Rough figures, taken from calculations and perturbed at random

## zinc-blende CdTe (F-43m), one Ga atom in place of a host Cd atom paired with substitutional As on the Te site at nearest-neighbour distance
approximate HSE06 results
binding energy when E_F lies at mid-gap: 0.6 eV

## rock-salt TiN, Re on Ti moving with a neighbouring V_Ti
approximate r2SCAN results
migration enthalpy (in all three dimensions): 4.19 eV